formula	method	electron barrier height [eV]
zirconium(0001) bonded to lanthanum aluminate (10−14) (rhombohedral perovskite structure)	ML-r²SCAN+rVV10 with HSE06 band edges	0.9
chromium(110) bonded to Al-terminated lithium aluminate (101) (γ-LiAlO2 structure)	ML-r²SCAN+rVV10 with HSE06 band edges	2.7
thallium(0001) bonded to indium tantalate (010) (wolframite structure)	ML-r²SCAN+rVV10 with HSE06 band edges	1.9
nickel monoaluminide (110) bonded to zinc oxide (11−20) (wurtzite structure)	ML-r²SCAN+rVV10 with HSE06 band edges	-0.1
chromium(110) bonded to Sr-terminated strontium stannate (010) (orthorhombic perovskite structure)	ML-r²SCAN+rVV10 with HSE06 band edges	0.0
indium(101) bonded to tantalum(V) nitride (011) (pseudobrookite structure)	ML-r²SCAN+rVV10 with HSE06 band edges	0.0
niobium(110) bonded to germanium dioxide (100) (rutile structure)	ML-r²SCAN+rVV10 with HSE06 band edges	0.1
lanthanum(111) bonded to lithium tantalate (11−20) (lithium niobate structure)	ML-r²SCAN+rVV10 with HSE06 band edges	0.7
bismuth(0001) bonded to lithium gallate (100) (β-NaFeO2 structure)	ML-r²SCAN+rVV10 with HSE06 band edges	1.8
copper(111) bonded to lanthanum indate (010) (orthorhombic perovskite structure)	ML-r²SCAN+rVV10 with HSE06 band edges	2.1
scandium trialuminide (111) bonded to sodium oxide (110) (antifluorite structure)	ML-r²SCAN+rVV10 with HSE06 band edges	0.1
iridium(001) bonded to lanthanum oxyorthosilicate (100) (X1 oxyorthosilicate structure)	ML-r²SCAN+rVV10 with HSE06 band edges	3.3
titanium nitride (001) bonded to zirconia(110) (polar orthorhombic hafnia structure)	ML-r²SCAN+rVV10 with HSE06 band edges	1.5
iron(110) bonded to lanthanum gallate (120) (orthorhombic perovskite structure)	ML-r²SCAN+rVV10 with HSE06 band edges	2.1
Cu3Au(111) on Y2O3(110) (bixbyite structure)	ML-r²SCAN+rVV10 with HSE06 band edges	2.6
Os(0001) on TiO2(101) (rutile structure)	ML-r²SCAN+rVV10 with HSE06 band edges	0.8
ruthenium(0001) bonded to strontium oxide (001) (rock salt structure)	ML-r²SCAN+rVV10 with HSE06 band edges	2.5
RuAl(110) on La-ended La2SiO5(010) (X1 oxyorthosilicate structure)	ML-r²SCAN+rVV10 with HSE06 band edges	2.4
platinum(111) bonded to potassium bromide (110) (rock salt structure)	ML-r²SCAN+rVV10 with HSE06 band edges	2.9
niobium(110) bonded to lithium niobate (11−20) (lithium niobate structure)	ML-r²SCAN+rVV10 with HSE06 band edges	0.8
Pd(111) on BN(110) (zinc blende structure)	ML-r²SCAN+rVV10 with HSE06 band edges	3.2
AgMg(110) bonded to silica(001) (α-cristobalite structure)	ML-r²SCAN+rVV10 with HSE06 band edges	2.7
Cu(001) on TiO2(001) (anatase structure)	ML-r²SCAN+rVV10 with HSE06 band edges	0.2
CuAu(101) bonded to lithium chloride (110) (rock salt structure)	ML-r²SCAN+rVV10 with HSE06 band edges	4.2